Estimates, from a fitted model

# ML-estimated formation enthalpy [eV/atom]; ML-estimated mean atomic volume [Å³/atom]
Cu10GeTe2Se6 is -0.21 19.40
CsMoO3 is -2.13 17.52
Ga2Rb (space group I-42d, No. 122) is -0.21 28.6
V2Hg2.86Ag0.14 (space group P4/nmm, No. 129) is 0.09 18.24
Fe3Sb is -0.03 14.13
Mn0.85W0.15B2 is -0.28 8.00
Mn0.01Mg0.99I2 (space group P-3m1) is -1.26 34.3
Cl8LaNaRb2Zn is -2.24 28.8
Cu2Eu2O7 (space group Fd-3m, No. 227) is -1.91 11.76
Mn3Nd7 is -0.04 28.0
Nd0.02Pr0.98CoO2.968 is -2.57 10.89
La5NO10 is -3.27 15.75
BiV2 is 0.00 17.85
Br7HgY2 is -1.81 32.8
Cu10Si7 is -0.06 13.19
Au2Zr is -0.62 18.28
Ni12As5 is -0.31 12.15
Al2NeZr6 is -0.49 20.3
K4O6 is -1.09 17.85
O2PrRb is -2.86 18.94
BaCe0.98Y0.02O2.975 is -3.53 16.96
MnNb2O9Pb3 is -2.16 13.66
Cl6Rb4Sn (space group R-3c, No. 167) is -1.91 33.3
Sr2GeO4 is -2.86 15.02
V2SN2O10 is -1.35 13.79
Co0.58Ir0.42O2 is -0.99 10.08
AgKTe is -0.70 30.5
Nd2In4Sn2O13 is -2.37 12.93
Al6Ba9La2Pd19 is -0.73 22.8
Fe0.17Ni0.83S is -0.51 14.50
O7Pd2Y2 is -2.17 11.71
O5PSbSiSr3 is -2.65 17.45